# Neural-network predictions

Crystal, Space group, Method, Predicted band gap [eV]
NaZn2GaO4, "I-4, tetragonal", ML-HSE06, 3.26